| Formula | Theory | Remark | Result |
|---|---|---|---|
| glassy Al$_{0.47}$Mg$_{0.33}$Si$_{0.2}$O$_x$ | ML-r2SCAN | a learned potential made the glass | estimated E$_g$ (with band tails) 4.02 eV |
| InTl on amorphous HfSiO4 | ML-r2SCAN | a learned potential made the glass | work of adhesion W$_{ad}$ for rigid separation 0.20 J/m^2 |